Estimates, from a fitted model

Columns: ML-estimated total thermal conductivity [W m⁻¹ K⁻¹]; ML-estimated Debye temperature θ_D [kelvins]; ML-estimated enthalpy of formation [eV/atom]
CsLi5Te3 = 1.60 217 -1.19
HgAg$_4$Si$_2$Se$_7$ = 0.241 166 -0.33
Gd2Hf4Se11 = 1.65 197 -1.64
Ho3CrS6 = 1.20 306 -1.98
Sc$_{3.9}$Y$_{0.1}$Se$_3$ (Pnnm, #58) = 3.13 328 -1.58
skutterudite-type NiSb$_3$ = 20.4 241 -0.17
BaNi$_{1.8}$Co$_{0.2}$As$_2$ = 12.4 247 -0.71
VTa$_4$S$_8$ (P6$_3$/mmc, #194) = 3.28 324 -1.24
Mg4Sn3S10 = 1.63 319 -1.06
La$_{0.98}$Co$_{1.91}$Bi$_{0.02}$As$_2$ = 11.0 317 -0.79
Cs3Er2F9 = 1.27 200 -3.81
CuNb$_2$O$_5$ = 2.20 394 -2.42
CdSc$_6$TeS$_9$ = 2.38 328 -1.92
Ag$_{0.99}$Cu$_{0.01}$GaTe$_2$ = 1.66 182 -0.32
SnS0.03Se0.97 = 1.37 189 -0.45
Al$_2$Mg$_3$Ge$_3$O$_{12}$ = 4.30 665 -2.75